compound, space group, case, theory, result
Ir9Y2Sr, "R-3m, No. 166", -, ML-r2SCAN meta-GGA, bare plasma frequency ωpl 3.02 eV
zirconium, "P63/mmc, No. 194", isolated Si solute atom, ML-r2SCAN meta-GGA, solution energy relative to the elemental solute -0.98 eV